Surrogate-model predictions

Within ML-predicted r²SCAN+rVV10, Pd(111)/Na2S(111) (remark: this method failed a lab check: work of separation) is found to have a work of separation of 0.77 J/m2.
CaF2(110)/YCrO3(100) was studied in ML-predicted r²SCAN+rVV10, where its work of separation equals 1.35 J/m2.
Within ML-predicted r²SCAN+rVV10, Sn(101)/Ru(10-10) is found to have a work of separation of 3.43 J/m2.
Within ML-predicted r²SCAN+rVV10, Ag2ZnSnS4(001)/Cu2CdSnS4(001) is found to have a work of separation of 0.98 J/m2.
Within ML-predicted r²SCAN+rVV10, Ta2C(01-11)/AlP(110) (remark: this method failed a lab check: work of separation) is found to have a work of separation of 2.25 J/m2.
P4/mbm Nb3B2(110) on Fddd TiSi2(010) was studied in ML-predicted r²SCAN+rVV10, where its work of separation equals 3.52 J/m2.
Within ML-predicted r²SCAN+rVV10, SiC2N4(110)/TlBr(110) is found to have a work of separation of 0.2 J/m2.
Within ML-predicted r²SCAN+rVV10, Y2BiO2(103)/V2GaC(0001) is found to have a work of separation of 2.61 J/m2.
Within ML-predicted r²SCAN+rVV10, PtSn2(110)/Al(110) is found to have a work of separation of 1.54 J/m2.
an Au(111) coating on Ti2N(101) (anti-rutile type) was studied in ML-predicted r²SCAN+rVV10 (remark: this method has passed no lab check, and failed one on pairs that react), where its work of separation equals 3.04 J/m2.
NdCd(110)/BAs(110) was studied in ML-predicted r²SCAN+rVV10 (remark: this method failed a lab check: work of separation), where its work of separation equals 1.99 J/m2.
Ir(001) on Si-ended Mo3Si(110) (A15 structure) was studied in ML-predicted r²SCAN+rVV10 (remark: this method has passed no lab check, and failed one on pairs that react), where its work of separation equals 5.15 J/m2.
Within ML-predicted r²SCAN+rVV10, YFeO3(100)/CsAuCl3(112) is found to have a work of separation of 0.67 J/m2.
Co2B(101)/YGe3(010) was studied in ML-predicted r²SCAN+rVV10, where its work of separation equals 3.66 J/m2.
ilmenite-type CaSnO3(10-14)/AgBr(110) was studied in ML-predicted r²SCAN+rVV10, where its work of separation equals 0.97 J/m2.
Within ML-predicted r²SCAN+rVV10, Cr2O3(01-12)/Sr2Sn(100) is found to have a work of separation of 1.82 J/m2.
Within ML-predicted r²SCAN+rVV10, Ag(110)/Rb2PtCl6(111) (remark: this method failed a lab check: work of separation) is found to have a work of separation of 0.69 J/m2.
Within ML-predicted r²SCAN+rVV10, Pnma Ni2Ge(001) on P63/mmc Na3Sb(0001) (remark: this method failed a lab check: work of separation) is found to have a work of separation of 1.3 J/m2.
Within ML-predicted r²SCAN+rVV10, CaSb2O6(10-12)/AlGa3N4(010) [wurtzite (11-20)] is found to have a work of separation of 1.63 J/m2.
TaB(001)/CuAl2(110) was studied in ML-predicted r²SCAN+rVV10, where its work of separation equals 4.21 J/m2.
SrBi2O4(100)/TlCl(110) was studied in ML-predicted r²SCAN+rVV10, where its work of separation equals 0.34 J/m2.
Within ML-predicted r²SCAN+rVV10, Co2AlSi2(01-11)/LaSe(100) is found to have a work of separation of 1.59 J/m2.
P42/n Zr3Si(100) on Pnma NaMgF3(010) was studied in ML-predicted r²SCAN+rVV10 (remark: this method failed a lab check: work of separation), where its work of separation equals 1.2 J/m2.
Within ML-predicted r²SCAN+rVV10, Ti3B4(001)/Y2SiO5(10-1) (remark: this method failed a lab check: work of separation) is found to have a work of separation of 1.65 J/m2.
SrAl4O7(001)/AgInTe2(110) was studied in ML-predicted r²SCAN+rVV10, where its work of separation equals 0.95 J/m2.
Within ML-predicted r²SCAN+rVV10, AlF3(10-11)/K2Te(111) is found to have a work of separation of 0.34 J/m2.
TiO2(100) [P4_2/mnm]/NdBO3(011) was studied in ML-predicted r²SCAN+rVV10, where its work of separation equals 1.01 J/m2.
Within ML-predicted r²SCAN+rVV10, CuSe2(010)/Sr3GeO(010) (remark: this method failed a lab check: work of separation) is found to have a work of separation of 1.67 J/m2.
Within ML-predicted r²SCAN+rVV10, P4/nmm PaAs2(001) on P4/mmm CoPt(100) is found to have a work of separation of 3.55 J/m2.
Within ML-predicted r²SCAN+rVV10, ScPt(110)/CoSn(20-21) is found to have a work of separation of 2.39 J/m2.
P63/mmc Tc(0001) on P63/mmc V2GaC(0001) was studied in ML-predicted r²SCAN+rVV10, where its work of separation equals 5.66 J/m2.
Within ML-predicted r²SCAN+rVV10, YSi(111)/YOF(0001) (remark: this method failed a lab check: work of separation) is found to have a work of separation of 0.69 J/m2.